Calculated results with some random noise added

Within approximate r2SCAN, Ge migration by the vacancy mechanism in C (Fd-3m) (diamond-cubic, on C's site, paired with a vacancy of C, charge -2) is found to have a 3D migration barrier of 8.51 eV.
Within approximate r2SCAN, interstitial B diffusion in titanium(IV) carbide (Fm-3m) (rock-salt) is found to have a 3D migration barrier of 1.41 eV.
Interstitial In diffusion in yttrium sesquioxide (Ia-3) (bixbyite, charge state +1) was studied in approximate r2SCAN, where its 3D migration barrier equals 0.94 eV.
Within approximate HSE06, interstitial Br diffusion in strontium titanium trioxide (I4/mcm) (tetragonal, charge state +1) (remark: The lowest form's or the saddle's largest moves, in the smaller cell and then in HSE06, add up to over 0.8 Å, so HSE06's value is less sure) is found to have a 3D migration barrier of 1.14 eV.
Within approximate r2SCAN, Ru migration by the vacancy mechanism in Ti (P63/mmc) (hcp, on Ti's site, paired with a vacancy of Ti) is found to have a 3D migration barrier of 0.38 eV.
Interstitial Na diffusion in red copper oxide (Pn-3m) (cuprite, charge state +1) was studied in approximate HSE06, where its 3D migration barrier equals 0.15 eV.
Within approximate HSE06, interstitial Br diffusion in moly disulfide (P6_3/mmc) (bulk 2H, charge state +1) (remark: The test that the top is a first-order saddle didn't settle) is found to have a (0 0 1) in-plane migration barrier of 0.58 eV.
Interstitial Cu diffusion in hafnium(IV) silicate (I4_1/amd) (zircon-type, charge state +1) was studied in approximate HSE06, where its ΔEm ([0 0 1] direction) equals 0.02 eV.
Interstitial K diffusion in carborundum (P6_3mc) (4H, charge state +1) was studied in approximate r2SCAN (remark: r2SCAN's barrier changed by -0.42 eV from the smaller supercell to the larger, so it may not be converged in the cell's size; At the highest saddle the closed shell isn't the lowest electronic state), where its (0 0 1) in-plane migration barrier equals 2.36 eV.
Si migration by the interstitial mechanism in Al2O3 (R-3c) (corundum, charge 0) was studied in approximate HSE06, where its (0 0 1) in-plane migration barrier equals 2.02 eV.
Vacancy-assisted diffusion of substitutional B on Ga sites in gallium(III) antimonide (charge state -3) was studied in approximate r2SCAN, where its 3D migration barrier equals 2.76 eV.
Within approximate r2SCAN, interstitial C diffusion in lithium metatantalate (R3c) (rhombohedral, charge state +4) (remark: In r2SCAN a form with the displaced host atom further from the guest, or the host further rearranged, lies up to 0.2 eV below the lowest compact form) is found to have a 3D migration barrier of 1.66 eV.
Within approximate r2SCAN, interstitial Al diffusion in boron nitride (F-43m) (zinc-blende, charge state +1) (remark: At the highest saddle the closed shell isn't the lowest electronic state) is found to have a 3D migration barrier of 4.43 eV.
Within approximate r2SCAN, Sb migration by the interstitial mechanism in ZrSiO4 (I41/amd) (zircon-type, charge +3) is found to have a ΔEm ([0 0 1] direction) of 1.67 eV.
Interstitial B diffusion in calcium difluoride (Fm-3m) (fluorite-type, charge state +3) was studied in approximate HSE06 (remark: 1 of the search's elastic bands or relaxations gave no result, which could hide a lower path), where its 3D migration barrier equals 0.74 eV.
Within approximate r2SCAN, interstitial Fe diffusion in gallium mononitride (charge state +1, unpaired electrons: 3) is found to have a (0 0 1) in-plane migration barrier of 1.12 eV.
Hf migration by the interstitial mechanism in BeO (P63mc) (wurtzite, charge +4) was studied in approximate HSE06, where its (0 0 1) in-plane migration barrier equals 2.22 eV.
Within approximate r2SCAN, interstitial N diffusion in magnesium monoxide (charge state +1, unpaired electrons: 2) is found to have a 3D migration barrier of 2.1 eV.
Ti migration by the interstitial mechanism in ZnS (F-43m) (zinc-blende, charge +2, unpaired electrons: 2) was studied in approximate r2SCAN, where its 3D migration barrier equals 1.46 eV.